A fitted model's guesses for possibly hypothetical materials.

compound  symmetry  theory  result
Ca$_{2}$CuF$_{7}$  #12  ML-r²SCAN shifted to the HSE06 gap  photon energy at which the direct absorption coefficient reaches 10 μm⁻¹ 3.8 eV
Rh$_{6}$AuTi  #123  ML-r²SCAN  minimum unscreened plasma energy over polarizations 5.1 eV
ZrCa$_{6}$Se$_{8}$  #225  ML-r²SCAN and r²SCAN+rVV10  wavenumber of the highest-lying longitudinal polar phonon 268 cm-1
lead manganite  #186  ML-r²SCAN+U shifted to the HSE06 gap  photon energy at which the direct absorption coefficient reaches 1 μm⁻¹ 2.5 eV